Machine-learning estimates, not calculations

The Sc–N complex (ScHf–NO) in baddeleyite-type hafnium oxide was studied in ML-predicted DFT-HSE06, where its pair binding energy for (N_{O}-Sc_{Hf})[+1] formed from N_{O}[+2] + Sc_{Hf}[-1] (positive means attraction) equals 0.81 eV.